# A fitted model's guesses for materials that may not exist (not first-principles results)

[ML-r²SCAN+U] Sn₃CaCoO₆ in R3̄c, rhombohedral: maximum ω_LO(Γ) = 629 cm⁻¹
[ML-DFT (r2SCAN)] I₂O₅ in P6₃mc, hexagonal: maximum ω_LO(Γ) = 840 cm⁻¹
[ML-DFT (r2SCAN)] CaAs₂O₆ in R3̄c, rhombohedral: maximum ω_LO(Γ) = 795 cm⁻¹
[ML-DFT (r2SCAN)] Be₃Ga₂Se₆ in R3, rhombohedral: maximum ω_LO(Γ) = 539 cm⁻¹
[ML-DFT (r2SCAN)] Sr₃WO₆ in Fm3̄m, cubic: maximum ω_LO(Γ) = 788 cm⁻¹
[ML-DFT (r2SCAN)] ordered Si₀.₅Ge₀.₅Pb₂O₄ in P222₁, orthorhombic: maximum ω_LO(Γ) = 965 cm⁻¹
[ML-DFT (r2SCAN)] Si₂O₃Se in Ima2, orthorhombic: maximum ω_LO(Γ) = 1184 cm⁻¹
[ML-DFT (r2SCAN)] KNaV2O6 in C2/c: maximum ω_LO(Γ) = 1039 cm⁻¹
[ML-DFT (r2SCAN)] Zn₃CaPtO₆ in R3̄c, rhombohedral: maximum ω_LO(Γ) = 669 cm⁻¹
[ML-DFT (r2SCAN)] Na2Sr2NpMg2S4 in C2/c: maximum ω_LO(Γ) = 330 cm⁻¹
[ML-DFT (r2SCAN)] FeTaO₄ in P2/c, monoclinic: maximum ω_LO(Γ) = 823 cm⁻¹
[ML-r²SCAN+rVV10] KCa2TcN4 in Pmn21: maximum ω_LO(Γ) = 956 cm⁻¹